MoS3 (space group P2); ML-r²SCAN+rVV10; total magnetic moment per atom: 0.000 μ_B/atom
PtIn2Mg5Y6Ca4 (space group #187); ML-r2SCAN meta-GGA; figure of merit ρλ along the optimal transport axis: 26.8 ×10⁻¹⁶ Ω m²
francium potassium scandium fluoride Fr2KScF6 (space group #225); ML-r²SCAN shifted to the HSE06 gap; absorption coefficient at 589 nm from direct transitions: 0.0 per μm
pyrochlore Mn2Lu2O7; ML-r²SCAN+U; ZPE: 70.2 meV atom⁻¹
Mg3RhZn2 (space group Immm); ML-r2SCAN meta-GGA; worst-axis ρ_0λ: 18.3 ×10⁻¹⁶ Ω m²
Sr-Y-Zr-Cu compound Sr7YZr8Cu16 (space group #160); ML-r2SCAN meta-GGA; dip reflectance: 38.9 %
MnCO3 (space group #161); ML-r²SCAN+U; hole effective mass along c: 7.6 m0
TaMoRh6 (space group I4/m); ML-r2SCAN meta-GGA; mean imaginary part of the interband dielectric function from 800 to 2500 nm: 72.1
Na3AgS2 (space group R-3c); ML-r²SCAN+rVV10 shifted to the HSE06 gap; refractive index for 589 nm light polarised normal to the c axis: 1.96
Ca2Ru7O18 (space group P-1); ML-r²SCAN shifted to the HSE06 gap; direct absorption edge (α = 10 μm⁻¹): 1.51 eV
barium rhodium germanide BaRh4Ge2 (space group #65); ML-r2SCAN meta-GGA; elastic tensor component C11: 178 GPa
GaBi2Se4Cl (space group #12); ML-r²SCAN with spin–orbit coupling; α (VB spin splitting): 0.0000 eV Å
Nb-Na-Sn compound NbNaSn (space group #129); ML-r2SCAN meta-GGA; interband ε_2 at 2 eV: 15.4
Li8WO8 (space group P21/c); ML-r2SCAN meta-GGA; highest long-wavelength LO phonon frequency ω_LO: 846 cm^-1
ErV6Sn6 (space group P6/mmm); ML-r2SCAN meta-GGA; elastic tensor component C13: 60 GPa
Sc8C2N3 (space group #12); ML-r2SCAN meta-GGA; CIELAB lightness: 64.2